Estimates for ideal, clean interfaces

Compound, Functional, Remark, Result
beryllium selenide (111)A on top of SrMg₂N₂(0001), estimated r²SCAN+rVV10, -, work of interfacial separation 2.07 J/m^2
tantalum carbide (100) on top of TaRuSb(100), estimated r²SCAN+rVV10, this method failed a lab check: work of separation, work of interfacial separation 2.17 J/m^2
tantalum dioxide (110) on top of rhenium(0001), estimated r²SCAN+rVV10, -, work of interfacial separation 2.31 J/m^2
lithium peroxide (101̄2) on top of gallium phosphide (110), estimated r²SCAN+rVV10, -, work of interfacial separation 1.13 J/m^2
hexagonal cobalt(0001) on top of ErMg(100), estimated r²SCAN+rVV10, -, work of interfacial separation 3.26 J/m^2
TiIr₃(110) on top of titanium monoxide (201̄), estimated r²SCAN+rVV10, -, work of interfacial separation 4.07 J/m^2
Immm Rb2PtS2(011) on P42/mnm GeO2(110), estimated r²SCAN+rVV10, -, work of interfacial separation 0.75 J/m^2
PdCoO₂(0001) on top of Al₂Ge₂O₇(110), estimated r²SCAN+rVV10, this method failed a lab check: work of separation, work of interfacial separation 1.75 J/m^2
cobalt(0001) coating on strontium hafnate (001) (orthorhombic perovskite structure), estimated r²SCAN+rVV10, this method failed a lab check: a work of adhesion's change between two substrates, work of separation (WoS) 1.55 J/m^2
Y₂BiO₂(001) on top of zinc selenide (110), estimated r²SCAN+rVV10, this method failed a lab check: work of separation, work of interfacial separation 1.65 J/m^2
Ca₃VN₃(100) on top of MgPdF₆(011̄2), estimated r²SCAN+rVV10, -, work of interfacial separation 4.93 J/m^2
Fm-3m TiN(100) on Fm-3m MnSe(100), estimated r²SCAN+rVV10, this method failed a lab check: work of separation, work of interfacial separation 1.11 J/m^2
Y₃Ge₄(001) on top of PrHg(110), estimated r²SCAN+rVV10, -, work of interfacial separation 1.72 J/m^2
sodium(110) coating on Ta-terminated tantalum diboride (0001) (aluminium diboride structure), estimated r²SCAN+rVV10, "this method has passed no lab check, and failed one on pairs that react", work of separation (WoS) 1.39 J/m^2
thallium(101̄1) on top of trinickel phosphide (110), estimated r²SCAN+rVV10, -, work of interfacial separation 1.59 J/m^2
Pm(0001) on top of tantalum triselenide (101̄), estimated r²SCAN+rVV10, -, work of interfacial separation 2.56 J/m^2